These calculated values have been blurred a little, so none is exact.

Next is the complex formed by Ga on the Zr site and N on the O site in monoclinic zirconium oxide, where approximate DFT-HSE06 puts the metastable transition level below conduction band (-1/-2) at 3.49 eV.
According to approximate DFT-r2SCAN, the segregation energy at the deepest site for Be in Mo at 900 K equals -1.75 eV.
If you need the binding energy (positive if they attract) (Mg_Hf(+1) + Y_Hf(-1) → Mg_Hf–Y_Hf(0)) for the complex formed by Mg on the Hf site and Y on the Hf site in monoclinic hafnium dioxide (P2<sub>1</sub>/c) (remark: the host may rearrange around Mg_Hf(+1)), approximate PBE0 gives about 0.62 eV.
Method: approximate DFT-HSE06; property: segregation energy (from the interior of AlN); structure: Si substituting for Al or Ga at the AlN/GaN(0001) interface (2.85 × 10¹⁴ atoms per square centimeter); value: -0.41 eV.
At the approximate DFT-HSE06 level, the binding energy (positive if they attract) (Ge_La(-1) + Si_La(+1) → Ge_La–Si_La(0)) for the complex formed by Ge on the La site and Si on the La site in hexagonal lanthanum(III) oxide is 0.8 eV.
Approximate DFT-HSE06 | the complex formed by Lu on the Hf site and S on the O site in monoclinic hafnium dioxide (P2<sub>1</sub>/c) (remark: a level of Lu_Hf–S_O may be missing) | metastable transition level above valence band (0/-1) | 1.60 eV
